Within ML-RPBE, the (010) surface of Y5SnGe2 (space group I4/mcm) is found to have an adsorption energy of OH by RPBE of -2.54 eV.